ML-HSE06 predicts that triclinic Sc$_7$Ti$_8$IrO$_{28}$ (P1) has a volume per atom of 12 Å³ per atom.
ML-r²SCAN gives NiAlZn (Cm) an interband part of Im ε(ω) at a photon energy of 3 eV of 17.
ML-HSE06+D3 gives GaCrO3 (R-3) a volume per atom of 9.4 Å³ per atom.
ML-r2SCAN and HSE06 predicts that orthorhombic Mg$_2$CuF$_6$ (Cmce) has a refractive index n of 1.45.